# A fitted model's guesses for known or invented materials

ML-HSE06+D3 predicts that As10 Cd6 In2 Mg4 Sn1 (R-3m) has a predicted bandgap of 0.00 eV.
ML-DFT-HSE06 gives the (011) surface of CaY2F8 (Fmm2) (from the bulk band edges) an ionization potential of 10.33 eV.
ML-r²SCAN+rVV10 with HSE06 band edges gives an orthorhombic CsS(011)/rhombohedral RbDyO2(10-11) heterostructure (remark: 4f levels left out) a VBO (film − the substrate) of 1.24 eV.
ML-DFT-r2SCAN gives a-(Ta2O5)0.299(BaO)0.403(GeO2)0.234(SiO2)0.065 (remark: a learned potential made the glass) a static relative permittivity of 13.6.
ML-r²SCAN+rVV10 gives Cl4 F3 In5 (C2/m) a hole effective mass mh* of 1.12 m_e.
ML-DFT-r2SCAN gives Mn7 Pd4 Pt1 V3 (C2/m) a predicted bandgap of 0.00 eV.
ML-DFT-r2SCAN predicts that the a-ZrO2–crystalline Ta3WC4 interface, with 4.5 O/nm² at the interface (remark: a learned potential made the glass; this method failed a lab check) has an effective workfunction Φ_eff of 4.32 eV.
ML-r²SCAN+U gives Cs2NaMnF6 (I4/mmm) an average electron effective mass of 6.9 m_e.
ML-DFT-r2SCAN predicts that Ag1 Ca2 La1 S4 (P2/m) has a heat of formation of -1.98 eV per atom.
ML-r²SCAN+rVV10 with HSE06 band edges gives cubic MgS(100) contacted by rock-salt TbTe(100) (remark: this method failed a lab check; 4f levels left out) an n-type barrier height of 0.78 eV.
ML-r²SCAN+rVV10 predicts that As9 Cu3 S1 Te18 Zn1 (P21/m) (remark: without LO-TO splitting) has a top zone-centre optical mode of 275 cm⁻¹.
ML-DFT-HSE06 predicts that Sb on the Se site (SbSe) in As4 S3 Se3 (P31m) (remark: further charges may be stable) has a trap level Et − Ev (0/-) of 0.30 eV.